Calculated results with some random noise added

Formula; Space group; System; Functional; Remark; Result
monoclinic HfO2; P21/c, no. 14; La–Ba defect pair (La_Hf–Ba_Hf); approximate hybrid DFT (HSE06); "the host may rearrange around Ba_Hf–La_Hf(0); the host may rearrange around Ba_Hf(0)"; pair binding energy ((Ba_Hf-La_Hf)⁰ formed from Ba_Hf⁰ + La_Hf⁰, positive if bound) 0.37 eV
wurtzite GaN; -; Ga–Ca defect pair (Ga_i–Ca_Ga); approximate hybrid DFT (HSE06); -; pair binding energy ((Ca_Ga-Ga_i)⁰ formed from Ca_Ga⁻¹ + Ga_i⁺¹, positive if bound) 0.85 eV